Approximate values from a learned model for known or invented materials:

Calculations on In0.75Ga0.25P/InP on GaAs0.875P0.125(110) with ML-HSE06 with spin–orbit coupling (remark: this method failed a lab check) yield a VBO (first layer − the second layer) of -0.11 eV.

Calculations on Y3Ga11Fe2Ag12 [P6_322] with ML-r²SCAN yield a predicted band gap E_g of 0.00 eV.

Calculations on MgB9N(10-11) (R-3m) on top of YPt2(110) (Fd-3m) with ML-r²SCAN+rVV10 (remark: this method failed a lab check) yield a work of interfacial separation of 3.54 J m⁻².

Calculations on BaNb2O3(VO4)2 [R-3m] with ML-HSE06 yield an electronic contribution to the dielectric constant of 4.20.

Calculations on KTl2DyF6 [Pm] with ML-r²SCAN yield a formation energy of -3.14 eV atom⁻¹.

With ML-r²SCAN+rVV10, we obtain for CuZn(110) on N-ended Ta2N(−12−11) (ε-Fe2N structure) (remark: this method failed a lab check) a work of separation (WoS) of 2.65 J m⁻².

Calculations on Tm3V3Cu4Si4W21 [P-4m2] with ML-r²SCAN yield a modulus of elasticity in shear of 120 GPa.

Calculations on Bi29.9Ti8.4O61.7 glass with ML-r²SCAN+rVV10 (remark: a learned potential made the glass) yield an elastic modulus (E) of 53 GPa.